crystal, theory, remark, average distance between bonded atoms [Å]
Ni₃₇K₃₅Al₂₈ glass (at.%), ML-r2SCAN, a learned potential made the glass, 3.161
Ni₅₂Co₃₄Nb₁₄ glass (at.%), ML-r2SCAN, a learned potential made the glass, 2.545
"Ca₅₅Zr₄₅ glass (at.%, density 2.656 g/cm³)", ML-r²SCAN+rVV10, a learned potential made the glass, 3.133
amorphous Al43Si33B24 oxide, ML-r²SCAN+rVV10, a learned potential made the glass, 1.650